Estimates for ideal, clean interfaces

estimated r2SCAN+rVV10 predicts that Fd-3m MgCu2 (111) with a P-62m Pd2Si (0001) overlayer has a work of separation of 2.89 J/m².
estimated r2SCAN+rVV10 gives P2/c InNbO4 (010) with a R-3c Ga2O3 (01-12) overlayer a work of separation of 2.02 J/m².